Sb₅Pt₂ (space group C2/c, No. 15); ML-DFT (r2SCAN); B/G: 2.10